* YGaO2Se (space group P3m1, trigonal): ML-r2SCAN E_coh per atom 5.50 eV atom⁻¹
* Y3Au5Al6 (space group Pmmn, orthorhombic): ML-r2SCAN shear-wave speed c_s 2.39 km/s
* Cr2Mn3Si (space group C2/m, monoclinic): ML-r2SCAN ρλ along the worst axis 34.0 ×10⁻¹⁶ Ω m²
* SrNiP2O7 (space group P21/c, monoclinic): ML-r²SCAN+U energy separation to the next conduction band of the same spin 0.00 eV
* SmAg2Ge2 (space group I4/mmm, tetragonal): ML-r2SCAN dip position in the reflection spectrum 498 nm
* Ba3CaLa2Pa2N8 (space group P2/m, monoclinic): ML-r²SCAN+SOC CB spin-splitting coefficient α 0.0000 eV Å
* RbLiO (space group Cmce, orthorhombic): ML-r²SCAN+SOC conduction band spin-splitting energy 0.0 meV
* ScHf2Mn9 (space group R-3m): ML-r2SCAN (remark: probably metallic, and in good metals electrons carry most of the heat) lower limit of lattice thermal conductivity 0.95 W m-1 K-1